Rough figures, taken from calculations and perturbed at random

approximate HSE06 gives a nearest-neighbor pair of a F atom at an interstitial site and substitutional As on the N sublattice in wurtzite GaN [P63mc] (remark: As_N–F_i can rearrange into a lower defect; the host may rearrange around As_N–F_i(+3); F_i can rearrange into a lower defect) a binding energy (attraction positive) for As_N(+1) + F_i(+1) + h⁺ → As_N–F_i(+3) of 2.99 eV. approximate HSE06 predicts that a nearest-neighbor pair of an O atom occupying a P site and Be at an In site in zinc-blende InP has a binding energy (Fermi level at the conduction band's bottom) of 0.38 eV. approximate HSE06 predicts that P on the Si sublattice paired with Zr occupying one Si site at nearest-neighbour distance in α-quartz SiO2 has a neutral-state association energy of 0.15 eV. approximate HSE06 predicts that a vacancy on the O sublattice paired with N occupying one O site at nearest-neighbour distance in rhombohedral perovskite LaAlO3 has a binding energy of the pair in charge state 0 of 0.28 eV. approximate HSE06 predicts that the F_i-H_i complex in bixbyite In2O3 [Ia-3] (remark: F_i(+1) can rearrange into a lower defect; F_i can rearrange into a lower defect) has a binding energy (positive if they attract) (Fermi level at the host's own trapped hole's level) of 0.23 eV. approximate HSE06 predicts that As at a C site next to a S_C substitution in diamond (remark: As_C–S_C(+1) has rearranged away from the named sites; the host may rearrange around As_C–S_C(+1)) has a binding energy (attraction positive) for As_C(+1) + S_C(0) → As_C–S_C(+1) of 0.24 eV. approximate HSE06 predicts that substitutional Al on the Zn sublattice paired with a Mg_Zn substitution in wurtzite ZnO [P63mc] has a binding energy of the pair in charge state +1 of 0.11 eV. approximate HSE06 gives a complex of Be replacing an Al atom and C substituting for As in zinc-blende AlAs a binding energy of the pair in charge state -1 of -0.75 eV. approximate HSE06 predicts that a single C atom replacing O adjacent to Si occupying one Ga site in β-Ga2O3 (remark: C_O–Si_Ga(+5) may not be converged) has a (+5/+1) level measured from the valence band maximum of 2.13 eV. approximate HSE06 gives Si on Hf's site next to Ti on Hf's site in polar orthorhombic HfO2 (remark: Si_Hf–Ti_Hf(-4) may not be converged) a (-3/-4) level measured from the valence band maximum of 5.45 eV. approximate HSE06 predicts that an extra, interstitial O atom beside F in place of one O atom in bixbyite Y2O3 (remark: the host may rearrange around F_O–O_i(+1); F_O–O_i(-1) has rearranged away from the named sites) has a ε(+1/-1) referenced to the valence band edge of 1.75 eV. approximate HSE gives a defect pair of a boron dopant on a silicon site and a vanadium dopant on a silicon site in 4H-SiC an E_bind for neutral pair from neutral constituents (positive = bound) of 1.58 eV. approximate HSE06 gives Be substituting for Al and a vacant N site on neighbouring sites in wurtzite AlN [P63mc] a charge-conserving binding energy for Be_Al(-1) + v_N(+1) → Be_Al–v_N(0) of 1.03 eV. approximate HSE06 predicts that Cr_int, q = +1 in Si2N2O [Cmc21] (orthorhombic, unpaired electrons: 5) has a migration enthalpy (along [0 0 1]) of 0.35 eV. approximate HSE06 predicts that a complex of the Si monovacancy and the Ge_Si substitutional defect at nearest-neighbour separation in diamond cubic Si has a binding energy (attraction positive) for Ge_Si(0) + v_Si(-1) → Ge_Si–v_Si(-1) of 0.26 eV. approximate HSE06 gives Sr on Hf's site next to Ti on Hf's site in HfZrO4 [Pc] (an ordered alloy) (remark: the host may rearrange around Sr_Hf–Ti_Hf(+1); a lower state of Sr_Hf–Ti_Hf(+1) may be missing; the host may rearrange around Sr_Hf(+1)) a complex binding energy for total charge +1 of 0.9 eV. approximate HSE06 gives the O vacancy beside Mg at a Sc site in cubic Sc2O3 a stabilization energy of the pair in Mg_Sc(-1) + v_O(+2) → Mg_Sc–v_O(+1) of 1.26 eV. approximate r2SCAN predicts that interstitially diffusing Sb in the +5 charge state in MgO (rock-salt) (remark: 1 of the search's elastic bands or relaxations gave no result, which could hide a lower path; In r2SCAN another form that isn't compact lies up to 0.5 eV below the one that the barrier counts from) has a migration barrier (in all three dimensions) of 3.55 eV. approximate HSE06 predicts that Ag on Zn's site next to a vacancy of Zn in zinc-blende ZnS (remark: the host may rearrange around Ag_Zn–v_Zn(0); Ag_Zn–v_Zn can rearrange into a lower defect) has a transition level above valence band (0/-1) of 0.9 eV. approximate HSE06 predicts that a complex of a Cl atom occupying an O site and substitutional Zn on the Al sublattice in α-Al2O3 has a binding energy (Fermi level at mid-gap) of 0.8 eV. approximate HSE06 predicts that the 0 state of diffusing He interstitials in SiGe [F-43m] (ordered zinc-blende) has a migration barrier (in all three dimensions) of 0.73 eV. approximate HSE06 gives substitutional Ga on the Zr sublattice beside F on the O site in monoclinic ZrO2 [P21/c] (remark: the host may rearrange around F_O–Ga_Zr(+2); the host may rearrange around Ga_Zr(+1)) an energy released by the reaction F_O(+1) + Ga_Zr(+1) → F_O–Ga_Zr(+2) of -0.06 eV. approximate r2SCAN gives interstitial Ta diffusion in GaSb [F-43m] (zinc-blende, charge +1, unpaired electrons: 2) (remark: The search reached its limit of time before it had tried every likely hop, so a lower path is likelier than usual) a migration energy (in all three dimensions) of 1.48 eV. approximate HSE06 predicts that a N atom occupying an As site beside C on the As site in zinc-blende GaAs has a binding energy (positive if they attract) (between neutral defects) of 0.41 eV.